# Neural-network predictions for materials that may not exist

We ran ML-r2SCAN+rVV10 on Li₂SnSe₃ (P1, no. 1) and found that its ΔE to next CB is 0.73 eV.
We ran ML-r2SCAN+rVV10 on C₅H₉N₂NaGe₆ (R3̄m, no. 166) and found that its ΔE to next CB is 0.36 eV.